Estimated by a model fitted to DFT

[ML-r²SCAN] hexagonal SiC (P6_3mc), Mg interstitial migration, 4H, q = 0: migration barrier = 2.2 eV
[ML-HSE] ZrO2 (P42/nmc), Be migration by the interstitial mechanism, tetragonal, charge +2: migration barrier = 1.17 eV
[surrogate r²SCAN] BeO (P63mc), Y migration by the interstitial mechanism, wurtzite, charge +1: migration barrier = 1.13 eV
[ML-predicted r²SCAN] HfSiO4 (I41/amd), Co migration by the interstitial mechanism, zircon-type, charge +2: migration barrier = 0.61 eV
[surrogate r²SCAN] cubic Ge (Fd-3m), Ru interstitial migration, diamond-cubic, q = 0: migration barrier = 0.7 eV
[estimated r²SCAN] cubic Si (Fd-3m), Pd–vacancy pair moving on the Si sublattice, diamond-cubic, q = -2: migration barrier = 1.41 eV
[surrogate r²SCAN] In2O3 (Ia-3), Mn migration by the interstitial mechanism, bixbyite, charge +4: migration barrier = 1.45 eV
[ML-HSE] monoclinic Al2O3 (C2/m), As interstitial migration, θ-phase, q = +5: migration barrier = 2.1 eV
[estimated HSE] hexagonal ZnO (P6_3mc), Ru interstitial migration, wurtzite, q = 0: migration barrier = 1.23 eV
[surrogate HSE] hexagonal GaN (P6_3mc), Cr interstitial migration, wurtzite, q = +2: migration barrier = 1.41 eV
[ML-estimated HSE] ZnTe (F-43m), Ga migration by the vacancy mechanism, zinc-blende, on Te's site, paired with a vacancy of Te, charge +3: migration barrier = 1.43 eV
[ML-r²SCAN] cubic TiN (Fm-3m), Re–vacancy pair moving on the N sublattice, rock-salt: migration barrier = 3.7 eV
[surrogate HSE] cubic BAs (F-43m), Ca–vacancy pair moving on the B sublattice, zinc-blende, q = 0: migration barrier = 3.95 eV
[ML-HSE] Cu2O (Pn-3m), Lu migration by the interstitial mechanism, cuprite, charge +3: migration barrier = 0.81 eV
[ML-estimated HSE] La2O3 (P-3m1), Ta migration by the interstitial mechanism, hexagonal, charge 0: migration barrier = 1.43 eV
[surrogate HSE] LaAlO3 (R-3c), Mn migration by the interstitial mechanism, rhombohedral, charge 0: migration barrier = 1.58 eV
[estimated HSE] cubic CdTe (F-43m), Se–vacancy pair moving on the Te sublattice, zinc-blende, q = -2: migration barrier = 1.88 eV
[surrogate r²SCAN] rhombohedral LiTaO3 (R3c), Nb interstitial migration, rhombohedral, q = +3: migration barrier = 2.44 eV
[ML-r²SCAN] monoclinic HfZrO4 (Pc), Bi interstitial migration, ordered ferroelectric, q = -1: migration barrier = 1.08 eV
[ML-r²SCAN] Y2O3 (Ia-3), N migration by the interstitial mechanism, bixbyite, charge +3: migration barrier = 0.9 eV
[estimated r²SCAN] tetragonal GeO2 (P4_2/mnm), N interstitial migration, rutile, q = +3: migration barrier = 1.09 eV
[ML-predicted HSE] hexagonal BN (P6_3/mmc), Pd interstitial migration, hexagonal, q = +1: migration barrier = 0.21 eV
[surrogate r²SCAN] cubic GaAs (F-43m), Hf interstitial migration, zinc-blende, q = +1: migration barrier = 2.01 eV
[ML-HSE] InGaAs2 (P-4m2), Pt migration by the interstitial mechanism, ordered zinc-blende, charge 0: migration barrier = 0.55 eV
[ML-HSE] cubic GaP (F-43m), Sb–vacancy pair moving on the Ga sublattice, zinc-blende, q = -1: migration barrier = 2.38 eV
[surrogate r²SCAN] cubic ZnS (F-43m), As–vacancy pair moving on the S sublattice, zinc-blende, q = -1: migration barrier = 2.68 eV
[estimated r²SCAN] YOF (R-3m), vanadium migration by the interstitial mechanism, rhombohedral, charge +2: migration barrier = 2.24 eV
[ML-predicted HSE] hexagonal Si3N4 (P6_3/m), He interstitial migration, β-phase, q = +2: migration barrier = 0.29 eV
[ML-r²SCAN] hexagonal TaN (P-6m2), Ru–vacancy pair moving on the N sublattice, WC-type: migration barrier = 5 eV
[estimated HSE] hexagonal AlN (P6_3mc), vanadium interstitial migration, wurtzite, q = +3: migration barrier = 2.1 eV
[ML-estimated r²SCAN] cubic AlAs (F-43m), Cd–vacancy pair moving on the Al sublattice, zinc-blende, q = -4: migration barrier = 1.89 eV
[surrogate r²SCAN] orthorhombic TiSi2 (Fddd), Mn–vacancy pair moving on the Si sublattice, C54: migration barrier = 1.21 eV